Estimates, from a fitted model

# ML-estimated atomic volume [Å³/atom]; ML-estimated polycrystalline bulk modulus [GPa]; ML-estimated thermal conductivity [W/m·K]; ML-estimated Debye temperature [kelvins]; ML-estimated melting point T_m [kelvins]
Ca3Sm4MgSiO12: 13.1 140 1.6 470 2000
Ca3Al12Pt4: 17.2 110 20 390 1600
Cs12TaIn6As9: 38 17 0.61 120 910
MnHC3N3: 13.2 27 4.4 310 680
Al2Pd: 16.7 120 100 360 1500
Cd2Cu [P4/mmm]: 18.3 68 120 240 740
Pr3V: 29 36 3.7 160 1100
FeCu3N: 11.4 140 5.2 320 1200
Ce4OsO4: 17.5 110 1.9 300 2300
Gd3MnB7: 11.9 150 9 550 2200
InFe4Li3O12: 9.6 150 4.3 580 1300
Tl2Cd3Se4 [C2/c]: 27 29 0.67 150 990
ScP2H18C6Cl3: 11.8 9 2.1 250 350
K2LiGaCl6: 24 22 0.9 240 700
Ba3Gd6FeTe13: 33 40 0.69 180 1500
Cs3GeI7: 46 10 0.36 97 660
Na2H4WS3O3: 16.1 16 1.4 230 560
ClF7Ni2Sr2: 14.3 70 1.9 360 1400
LiY(CN2)2: 12.9 72 6.0 410 1300
Pr2Ti3NiO10: 11.6 170 1.7 520 1900
Ti0.47Hf0.53N [Fm-3m]: 10.7 270 43 560 3200
Cs4Ge2C7: 29 18 1.6 150 900
Ge3Ru: 16.5 130 3.9 370 1300
Na13TaO6: 16.8 41 3.7 380 1100
Cu0.99Ni0.01SeO3: 12.4 51 2.5 350 860
KFe3(SeO3)2F6: 14.0 43 2.2 330 910
CsTc2HRuO10: 15.9 26 1.6 230 880
Sb2PtBr8: 32 13 0.54 120 500
FeCuC4H8Cl4: 13.2 13 1.7 250 450
HfCoSi: 14.5 180 6.3 390 2100
CsK3PbO4: 22 33 1.0 200 1000
Sr6V4S11O5 [Pnma]: 21 42 1.1 270 1300